Calculated results with some random noise added

We ran approximate hybrid DFT (HSE06) on the Cl–vacancy complex (Cl_{O}–V_{Al}) in corundum (aluminium oxide) (remark: Cl_O–v_Al can rearrange into a lower defect) and found that its trap level E_t − E_v (−/2−) is 2.25 eV. We ran approximate hybrid DFT (HSE06) on Sc on Si's site next to Si on C's site in 4H-SiC (space group P63mc) and found that its trap level E_t − E_v (0/−) is 1.32 eV. We ran approximate hybrid DFT (HSE06) on the In–Li complex (In_{Ga}–Li_{Ga}) in beta-gallia (space group C2/m) and found that its trap level E_t − E_v (−/2−) is 2 eV.